ML estimates for real and hypothetical materials (not calculations):

Calculations on the junction between Si0.96875Sn0.03125 and Si0.9375Ge0.0625, strained to Si0.25Ge0.75 (110) with ML-HSE06 with spin–orbit coupling (remark: this method failed a lab check) yield a CBO (Si0.9375Ge0.0625 relative to Si0.96875Sn0.03125) of -0.01 eV.

With ML-HSE06 with spin–orbit coupling, we obtain for the junction between Hg0.6875Zn0.3125S0.6875Te0.3125 and In0.6875Ga0.3125As, strained to InP (001) (remark: this method failed a lab check) a CBO (In0.6875Ga0.3125As relative to Hg0.6875Zn0.3125S0.6875Te0.3125) of 0.21 eV.

Calculations on the junction between AlAs0.5625P0.4375 and In0.8125Al0.1875As0.25P0.75, strained to InP (110) with ML-HSE06 with spin–orbit coupling (remark: this method failed a lab check) yield a CBO (In0.8125Al0.1875As0.25P0.75 relative to AlAs0.5625P0.4375) of -0.07 eV.

With ML-HSE06 with spin–orbit coupling, we obtain for Al0.3125Ga0.6875As0.5P0.5/MgS on Cd0.0625Mg0.9375Se(110) (remark: this method failed a lab check) a CBO (MgS relative to Al0.3125Ga0.6875As0.5P0.5) of 0.47 eV.

With ML-HSE06 with spin–orbit coupling, we obtain for the junction between GaAs and Al0.125In0.875As, strained to GaAs (001) (remark: this method failed a lab check) a CBO (Al0.125In0.875As relative to GaAs) of -0.41 eV.

Calculations on GaAs0.1875Sb0.8125/Hg0.375Mg0.625Te on InAs(110) with ML-HSE06 with spin–orbit coupling (remark: this method failed a lab check) yield a CBO (Hg0.375Mg0.625Te relative to GaAs0.1875Sb0.8125) of 0.42 eV.

Calculations on In0.25Al0.125Ga0.625N/Al0.1875Ga0.8125N on AlP(0001) with ML-HSE06 with spin–orbit coupling (remark: this method failed a lab check) yield a CBO (Al0.1875Ga0.8125N relative to In0.25Al0.125Ga0.625N) of 0.66 eV.

Calculations on the junction between AlAs0.6875Sb0.3125 and In0.25Ga0.75As, strained to GaAs (001) with ML-HSE06 with spin–orbit coupling (remark: this method failed a lab check) yield a CBO (In0.25Ga0.75As relative to AlAs0.6875Sb0.3125) of -0.28 eV.

Calculations on the junction between In0.125Ga0.875As and Al0.875Ga0.125As0.8125P0.1875, strained to In0.125Ga0.875As (110) with ML-HSE06 with spin–orbit coupling (remark: this method failed a lab check) yield a CBO (Al0.875Ga0.125As0.8125P0.1875 relative to In0.125Ga0.875As) of 0.35 eV.

Calculations on the junction between In0.0625Al0.6875Ga0.25N and In0.3125Ga0.6875N, strained to GaN (0001) with ML-HSE06 with spin–orbit coupling (remark: this method failed a lab check) yield a CBO (In0.3125Ga0.6875N relative to In0.0625Al0.6875Ga0.25N) of -1.40 eV.

Calculations on the junction between Ge and Al0.25Ga0.75As0.75Sb0.25, strained to In0.125Al0.875As (001) with ML-HSE06 with spin–orbit coupling (remark: this method failed a lab check) yield a CBO (Al0.25Ga0.75As0.75Sb0.25 relative to Ge) of 0.25 eV.

Calculations on the junction between In0.4375Ga0.5625As and Si0.3125Ge0.6875, strained to AlSb (001) with ML-HSE06 with spin–orbit coupling (remark: this method failed a lab check) yield a CBO (Si0.3125Ge0.6875 relative to In0.4375Ga0.5625As) of 0.05 eV.

With ML-HSE06 with spin–orbit coupling, we obtain for the junction between GaN and Mg0.125Cd0.1875Zn0.6875O, strained to GaN (0001) (remark: this method failed a lab check) a CBO (Mg0.125Cd0.1875Zn0.6875O relative to GaN) of -0.66 eV.

With ML-HSE06 with spin–orbit coupling, we obtain for the junction between Al0.5Ga0.5Sb and In0.6875Ga0.3125As, strained to GaP0.1875Sb0.8125 (001) (remark: this method failed a lab check) a CBO (In0.6875Ga0.3125As relative to Al0.5Ga0.5Sb) of -1.16 eV.

With ML-HSE06 with spin–orbit coupling, we obtain for Al0.25Ga0.75Sb/In0.375Ga0.625Sb on In0.875Al0.125As(110) (remark: this method failed a lab check) a CBO (In0.375Ga0.625Sb relative to Al0.25Ga0.75Sb) of -0.27 eV.

Calculations on the junction between Si0.1875Ge0.8125 and Si0.125Ge0.875, strained to InP (001) with ML-HSE06 with spin–orbit coupling (remark: this method failed a lab check) yield a CBO (Si0.125Ge0.875 relative to Si0.1875Ge0.8125) of 0.00 eV.

With ML-HSE06 with spin–orbit coupling, we obtain for In0.125Al0.875P0.6875Sb0.3125/In0.25Al0.375Ga0.375As on Si0.25Ge0.75(001) (remark: this method failed a lab check) a CBO (In0.25Al0.375Ga0.375As relative to In0.125Al0.875P0.6875Sb0.3125) of 0.13 eV.

Calculations on Zn0.4375Cd0.5625Se0.625Te0.375/Hg0.625Cd0.375Se on Zn0.25Cd0.75Se(001) with ML-HSE06 with spin–orbit coupling (remark: this method failed a lab check) yield a CBO (Hg0.625Cd0.375Se relative to Zn0.4375Cd0.5625Se0.625Te0.375) of -1.13 eV.

Calculations on the junction between Zn0.625Cd0.375Se and Al0.25Ga0.75As, strained to InP (110) with ML-HSE06 with spin–orbit coupling (remark: this method failed a lab check) yield a CBO (Al0.25Ga0.75As relative to Zn0.625Cd0.375Se) of 0.05 eV.

Calculations on the junction between MgS0.125Se0.0625Te0.8125 and In0.875Al0.125As, strained to InP (110) with ML-HSE06 with spin–orbit coupling (remark: this method failed a lab check) yield a CBO (In0.875Al0.125As relative to MgS0.125Se0.0625Te0.8125) of -1.06 eV.

With ML-HSE06 with spin–orbit coupling, we obtain for the junction between Si0.09375Ge0.90625 and Zn0.125Mg0.875S, strained to GaAs0.125P0.875 (110) (remark: this method failed a lab check) a CBO (Zn0.125Mg0.875S relative to Si0.09375Ge0.90625) of 0.53 eV.

Calculations on the junction between InAs0.9375Sb0.0625 and Al0.0625Ga0.9375Sb, strained to GaAs (001) with ML-HSE06 with spin–orbit coupling (remark: this method failed a lab check) yield a CBO (Al0.0625Ga0.9375Sb relative to InAs0.9375Sb0.0625) of 0.75 eV.

Calculations on the junction between GaAs and HgS0.5Se0.5, strained to InP (001) with ML-HSE06 with spin–orbit coupling (remark: this method failed a lab check) yield a CBO (HgS0.5Se0.5 relative to GaAs) of -0.95 eV.

With ML-HSE06 with spin–orbit coupling, we obtain for the junction between Cd0.5Mg0.5S0.9375Te0.0625 and Si0.53125Ge0.46875, strained to Si0.03Ge0.97 (001) (remark: this method failed a lab check) a CBO (Si0.53125Ge0.46875 relative to Cd0.5Mg0.5S0.9375Te0.0625) of -0.13 eV.